Machine-learning estimates for known or invented materials.

ML-r2SCAN predicts that CaZn(VO4)(OH) in P212121 has a hole mass (along c) of 3.3 m_e.